Surrogate-model predictions

crystal & theory & remark & work of separation [J/m²] \\
\hline
TmTl (110) covered by PrB$_6$ (111) & surrogate r2SCAN+rVV10 & - & 1.94 \\
Pm-3m SrTl(100) on Cmce CoGe2(111) & surrogate r2SCAN+rVV10 & - & 1.84 \\
Cu (110) covered by Ru$_2$B$_3$ (10$\bar{1}$0) & surrogate r2SCAN+rVV10 & - & 3.5 \\
CsCl (100) covered by W$_2$B (001) & surrogate r2SCAN+rVV10 & this method failed a lab check: work of separation & 0.91 \\
Pm-3m FeNi3(111) on R-3c RhF3(0001) & surrogate r2SCAN+rVV10 & this method failed a lab check: work of separation & 2.21 \\
orthorhombic CaSnO$_3$ (010) covered by InGaAs$_2$ (112) [zincblende (110)] & surrogate r2SCAN+rVV10 & - & 0.72 \\
Ti$_3$AlC (100) covered by Ti$_4$O$_5$ (101) & surrogate r2SCAN+rVV10 & - & 3.36 \\
Pm-3m ScAl3(110) on Pm-3m Ti3InN(110) & surrogate r2SCAN+rVV10 & - & 4.26 \\
Fe$_3$Si (100) covered by CoGa (110) & surrogate r2SCAN+rVV10 & - & 3.81 \\
WP$_2$ (021) covered by CoB (001) & surrogate r2SCAN+rVV10 & - & 2.82 \\
I4/mcm Ta2B(101) on Imma BaAg2(011) & surrogate r2SCAN+rVV10 & - & 1.96 \\
Fm-3m Au(100) on P-3m1 Ag2F(10-10) & surrogate r2SCAN+rVV10 & - & 1.81 \\
Al3Sc(111) on KBr(110) (rock salt structure) & surrogate r2SCAN+rVV10 & this method failed a lab check: a work of adhesion's change between two substrates & 0.39 \\
K$_2$Se$_3$ (010) covered by NbTe$_2$ (10$\bar{1}$) & surrogate r2SCAN+rVV10 & this method failed a lab check: work of separation & 0.37 \\
BaMoO$_4$ (101) covered by Sr (0001) & surrogate r2SCAN+rVV10 & this method failed a lab check: work of separation & 0.82 \\
TiO$_2$ (101) (I4$_1$/amd) covered by MnPd (110) & surrogate r2SCAN+rVV10 & this method failed a lab check: work of separation & 1.39 \\